# Machine-learning estimates

Task: estimate the ML-r²SCAN+rVV10 result for 1L h-BN supported on TiTe2.
Answer: work per unit area to rigidly separate the interface 0.3 J/m2

Q: What does ML-r²SCAN+rVV10 give for monolayer HfS2 on Ti(10-10)?
A: The work per unit area to rigidly separate the interface is 3.4 J/m2.

Q: What does ML-r²SCAN+rVV10 give for monolayer phosphorene on MoSi2(110)?
A: The work per unit area to rigidly separate the interface is 1.7 J/m2.

Task: estimate the ML-r²SCAN+rVV10 result for 1L arsenene supported on Cu3Au(111).
Answer: work per unit area to rigidly separate the interface 1.1 J/m2

Q: What does ML-r²SCAN+rVV10 give for 1L SnO supported on RuO2(110)?
A: The work per unit area to rigidly separate the interface is 1.6 J/m2.

Task: estimate the ML-r²SCAN+rVV10 result for 1L WSe2 supported on MoSi2(110).
Answer: work per unit area to rigidly separate the interface 0.6 J/m2

Task: estimate the ML-r²SCAN+rVV10 result for 1L GaTe supported on Ru(10-11).
Answer: work per unit area to rigidly separate the interface 1.5 J/m2

Task: estimate the ML-r²SCAN+rVV10 result for 1L α-In2Se3 (octahedral In down) supported on Mg(10-10).
Answer: work per unit area to rigidly separate the interface 2.4 J/m2